Estimates, from a fitted model

For each compound: ML-estimated bandgap [eV]; ML-estimated Debye temperature [K]; ML-estimated thermal conductivity [W m⁻¹ K⁻¹]; ML-estimated bulk modulus [GPa]; ML-estimated polycrystalline Young's modulus [GPa]
magnesium selenate, 5.28 482 5.2 62 111
KEuSi0.04Ge0.96S4, 1.71 210 1.34 27.7 34.2
Rb3Hg2Br7, 3.21 111 0.381 14.1 16.0
zinc metagermanate, 4.75 491 7.2 195 176
Si0.13Pb0.87O2 [P42/mnm], 1.77 333 7.5 160 139
Ag4MoSe4, 1.26 150 0.429 34.6 33.3
In4Bi3Te0.1S9.9, 1.40 210 0.79 40.4 52
HgBrO3, 3.99 178 0.92 29.7 35.3
BeAgAs [F-43m, no. 216], 0.67 287 3.60 87 96
DyAgS2, 2.45 224 1.02 63 63
Zr2SrNaF11 [C2/m, no. 12], 8.32 311 1.34 42.4 56
FeGeN2, 1.58 559 19.5 184 233
CaKAsS4, 2.77 237 1.50 23.0 29.2
BaIn0.2Bi0.8O5As, 3.36 283 1.20 60 75
RbCaI3, 4.98 125 0.64 13.8 17.6
Se4As3, 1.90 174 1.30 16.1 30.0
TlHoTe2, 0.98 157 0.96 33.1 50
Na1.92Li0.08In2SiS6, 3.32 230 1.31 26.1 32.4
HoSeBrO3, 4.57 230 1.90 44.2 52
Sr7.3664Hg0.6406Ge2.043Bi7.949Se24, 0.84 187 0.418 39.1 49.5
LiHgAlTe3, 1.63 170 0.80 32.8 34.8
Ag7P3O11, 2.92 219 1.16 75 38.0
Sb1.84As0.16O5, 3.59 460 7.7 127 176
Na2TiI6O18, 3.41 266 1.03 32.6 50
Be2AsN3, 4.81 919 35.3 201 355
RbSc0.02Er1.98AsS7, 2.41 231 0.92 33.2 45.7
Ca0.99Ba0.01O, 6.87 633 18.3 111 187
Ba2InLaSe5, 2.31 205 0.66 42.2 55
GeSe0.59S0.41, 1.33 237 1.40 38.4 49.7
Na8In3CoW6O28, 2.66 350 1.64 79 85
Pr0.95AgBi0.05SnSe4 [P21], 1.20 190 0.486 42.9 50.0
Zn3Ga2Te6, 1.65 210 3.57 38.1 55